Surrogate-model predictions

Calculations on F-43m BeS(110) on Pnma CaTiO3(100) with ML-predicted r2SCAN+rVV10 yield a work of separation of 0.57 J/m2.

Calculations on hexagonal Ru (0001) on rock-salt LiF (100) with ML-predicted r2SCAN+rVV10 (remark: this method failed a lab check: work of separation) yield a work of separation of 0.34 J/m2.

Calculations on R-3m Sb(0001) on I4/mmm WSi2(001) with ML-predicted r2SCAN+rVV10 yield a work of separation of 0.99 J/m2.

With ML-predicted r2SCAN+rVV10, we obtain for cubic HfN (100) on cubic Fe (100) a work of separation of 2.74 J/m2.